Machine-learning estimates, not calculations

ML-r²SCAN+rVV10 gives rhombohedral HgIn(01-12) covered by rhombohedral MoB2(10-11) a work per unit area to separate the interface into two free surfaces of 2.3 J m-2.
ML-r²SCAN+rVV10 gives half-Heusler ThNiSn(110) covered by cubic SrTiO3(110) a work per unit area to separate the interface into two free surfaces of 1.76 J m-2.